# Output of a DFT surrogate for real and hypothetical materials

Formula & Space group & System & Method & Remark & Result \\
\hline
body-centered cubic Nb(100)/orthorhombic CaSc$_{2}$O$_{4}$(001) interface & - & - & ML-r2SCAN+rVV10 with HSE06 band edges & this method failed a lab check & electron barrier 0.95 eV \\
ML ZrS$_{2}$/CoSi$_{2}$(111) & - & - & ML-r2SCAN+rVV10 & - & unrelaxed work of separation 0.63 J/m² \\
NiP/InGaP$_{2}$(001) Schottky junction & - & - & ML-r2SCAN with HSE06 band edges & this method failed a lab check & electron barrier 0.93 eV \\
In$_{0.3125}$Al$_{0.5625}$Ga$_{0.125}$N/Al$_{0.125}$Ga$_{0.875}$N interface, strained to Al$_{0.35}$Ga$_{0.65}$N (0001) & - & - & ML-HSE06+SOC & this method failed a lab check & electron barrier from the first layer into the second 0.49 eV \\
Si$_{0.65}$Zr$_{0.2}$Al$_{0.15}$O$_{0.789}$N$_{0.758}$ glass & - & - & ML-r2SCAN+rVV10 & a learned potential made the glass & formation energy -2.13 eV/atom \\
Al9 O1 & No. 156 & - & ML-r2SCAN, quasi-harmonic to first order & - & mean linear thermal expansion at 300 K by r2SCAN 15.0 10⁻⁶/K \\
amorphous As55Ti45 oxide & - & - & ML-HSE06 & a learned potential made the glass & estimated gap with tail states 4.19 eV \\
Au3 Ca1 Mg2 & No. 191 & - & ML-PBEsol & - & bulk modulus 75 GPa \\
Au2 Ba1 Se4 Si1(001) & No. 23 & - & ML-r2SCAN+rVV10 & - & surface energy 0.33 J/m2 \\
F6 Ir1 Li1 Pd1 & No. 163 & - & ML-r2SCAN & - & hole mass 9.3 m_e \\
Ag2Ca2Mo3O12 & P1 & - & ML-r2SCAN & - & mean electron effective mass 4.1 m_e \\
C1 Si1 & No. 186 & point defect Fe$_{Si}$, in the growth regime where the defect forms most readily & ML-r2SCAN with HSE06 band edges & further charges may be stable & formation energy with Fermi level in mid gap 3.29 eV \\
Ag12 Ba12 Mg7 Zn4 & No. 139 & - & ML-r2SCAN & - & plasma frequency 2.38 eV \\
Sm3AgN & Imma & (110) surface & ML-r2SCAN & - & surface energy 1.11 J/m2 \\
cubic AlAs(110) with a tetragonal ZnSnP$_{2}$(110) overlayer, lattice match 2 & - & - & ML-r2SCAN+rVV10 & this method failed a lab check & work of separation 1.95 J/m² \\
In$_{0.0625}$Al$_{0.625}$Ga$_{0.3125}$N/GaN interface, strained to AlN (0001) & - & - & ML-HSE06+SOC & this method failed a lab check & electron barrier from the first layer into the second -0.49 eV \\
Sr$_{37}$Sb$_{10}$Te$_{36}$Se$_{17}$ glass & - & - & ML-r2SCAN+rVV10 & a learned potential made the glass & density 5.05 g/cm³ \\
72.4SiO$_{2}$·19.5MgO·8.1Al$_{2}$O$_{3}$ glass & - & - & ML-r2SCAN & a learned potential made the glass & estimated gap with tail states 4.53 eV \\
Hf6CoSe2 & P-62m & - & ML-r2SCAN & - & formation energy -0.66 eV/atom \\
CuSe & R-3m & (0001) surface & an ML model of the study of adsorption in HSE06 (starting from r2SCAN's structures) & - & adsorption energy of H by HSE06 0.15 eV \\
Co3 W1 & No. 194 & - & ML-r2SCAN & without LO-TO splitting & highest zone-center phonon frequency 293 cm-1 \\
Ca3 Ge2 Mg3 S4 Se4 & No. 4 & point defect Sc$_{Ge}$, in the growth regime where the defect forms most readily & ML-r2SCAN with HSE06 band edges & further charges may be stable & formation energy with Fermi level in mid gap 1.42 eV \\
Ga1 O5 Sr2 Y1 & No. 74 & point defect V$_{Y}$ & ML-HSE06 & further charges may be stable & transition level above valence band (0/-1) 1.04 eV \\
S4I2O15 & P1 & - & ML-HSE06 & - & electronic permittivity 3.03 \\